Estimates from a network trained on simulations for known or invented materials:

We ran ML-r2SCAN on VSi2 on N-terminated diamond(110) and found that its specific interfacial energy is 5.07 J m-2. We ran ML-r2SCAN on the β-Ga2O3(010)/HfSi interface and found that its specific interfacial energy is -0.57 J m-2. We ran ML-r2SCAN on VH2 on InAlP2(001) and found that its specific interfacial energy is 0.88 J m-2. We ran ML-r2SCAN on the InAlP2(001)/ScRh interface and found that its specific interfacial energy is 0.19 J m-2. When the In2AsP(001)/TaAl3 interface is calculated with ML-r2SCAN, the specific interfacial energy is 1.03 J m-2. We ran ML-r2SCAN on the α-Ga2O3(0001)/Ag3Sn interface and found that its specific interfacial energy is 1.14 J m-2. When Mo2B on BeTe(001) is calculated with ML-r2SCAN, the specific interfacial energy is 1.89 J m-2. We ran ML-r2SCAN on the AlSb(001)/ScZn interface and found that its specific interfacial energy is 0.06 J m-2. When the c-BN(110)/HfRu interface is calculated with ML-r2SCAN, the specific interfacial energy is 3.30 J m-2. We ran ML-r2SCAN on the 4H-SiC(000-1)/TiN interface and found that its specific interfacial energy is 1.19 J m-2. We ran ML-r2SCAN on the CdSe(0001)/Sc5Si3 interface and found that its specific interfacial energy is -1.22 J m-2. We ran ML-r2SCAN on the H-terminated diamond(111)/YZn interface and found that its specific interfacial energy is -0.01 J m-2. When CaGe on CdZnTe2(001) is calculated with ML-r2SCAN, the specific interfacial energy is -0.84 J m-2. We ran ML-r2SCAN on the SiGe(100)/Pt2Ge interface and found that its specific interfacial energy is -0.21 J m-2. We ran ML-r2SCAN on the Ga2AsSb(001)/YGa interface and found that its specific interfacial energy is -0.44 J m-2. When the InAs(100)/TiC interface is calculated with ML-r2SCAN, the specific interfacial energy is 0.86 J m-2. When the InP(110)/V2C interface is calculated with ML-r2SCAN, the specific interfacial energy is 1.20 J m-2. When the InGaAs2(001)/Mg interface is calculated with ML-r2SCAN, the specific interfacial energy is -0.39 J m-2. We ran ML-r2SCAN on the β-Ga2O3(-201)/Lu3Si5 interface and found that its specific interfacial energy is -4.18 J m-2. When the BP(001)/ZrZn interface is calculated with ML-r2SCAN, the specific interfacial energy is 0.59 J m-2. We ran ML-r2SCAN on the Ga2AsSb(001)/V3Rh interface and found that its specific interfacial energy is 0.90 J m-2. When the Si(111)/ScH2 interface is calculated with ML-r2SCAN, the specific interfacial energy is 0.61 J m-2. When the CdTe(110)/Ti interface is calculated with ML-r2SCAN, the specific interfacial energy is 0.09 J m-2. We ran ML-r2SCAN on YPb3 on β-Ga2O3(-201) and found that its specific interfacial energy is -2.33 J m-2.